Approximate values from a learned model for real and hypothetical materials

When Ni9P7Sr5 [No. 174] is calculated with ML-r²SCAN, the ε1 at 633 nm is 0.
When AgPd8Si2 [No. 12] is calculated with ML-r²SCAN, the color coordinate L* is 80.
We ran ML-r²SCAN shifted to the HSE06 gap on InK2Na3O4 [No. 58] and found that its V-number is 18.
When Sb6H10C18Br5Cl3 [No. 15] is calculated with ML-r²SCAN+rVV10 shifted to the HSE06 gap, the n∞ is 2.3.